Estimates for ideal, clean interfaces

Formula  Functional  Remark  Result
GeTe(100) [Fm-3m] with a CoO(100) [Fm-3m] overlayer  surrogate r2SCAN+rVV10  -  ideal work of separation (W_sep) 0.7 J m-2
PbBrF(001) [P4/nmm] with a HoTe(100) [Fm-3m] overlayer  surrogate r2SCAN+rVV10  this method failed a lab check: work of separation  ideal work of separation (W_sep) 0.7 J m-2
Re(0001) on a WSi2(110) (molybdenum disilicide type) substrate  surrogate r2SCAN+rVV10  this method has passed no lab check, and failed one on pairs that react  separation work 4.8 J m-2
NbP(001) [I41md] with a PtIn2(110) [Fm-3m] overlayer  surrogate r2SCAN+rVV10  -  ideal work of separation (W_sep) 3.1 J m-2
Ba3Nb2O8(0001) [R-3m] with a Ti3InN(111) [Pm-3m] overlayer  surrogate r2SCAN+rVV10  this method failed a lab check: work of separation  ideal work of separation (W_sep) 1.1 J m-2
PtSi(101) [Pnma] with a Ti2GaN(10-10) [P63/mmc] overlayer  surrogate r2SCAN+rVV10  -  ideal work of separation (W_sep) 2.1 J m-2
K(110) on an AlN(10−10) (wurtzite type) substrate  surrogate r2SCAN+rVV10  this method failed its lab check  separation work 0.8 J m-2
Pmmm KAuO2(010) on Fm-3m LiF(100)  surrogate r2SCAN+rVV10  -  ideal work of separation (W_sep) 0.2 J m-2